Estimates, from a fitted model

Columns: ML-estimated formation enthalpy [eV per atom]; ML-estimated polycrystalline shear modulus [gigapascals]; ML-estimated bulk modulus [GPa]; ML-estimated linear thermal expansion coefficient [10⁻⁶/K]
MgSeO4 | -1.7 45.6 62 12.5
SrH4SeO6 | -1.5 15.4 36 22.4
MoReHoS8 | -0.8 18.8 30 11.1
CrY (#221) | 0.08 27.3 64 10.8
TmSiNi2 | -0.74 66 130 11.8
La2W3O11.76Se0.24 | -2.7 30.8 68 8.6
Hf0.93Te0.08Se1.92 | -1.4 23.8 37 12.4
Tl(AgTe)2 | -0.16 10.1 33 24.7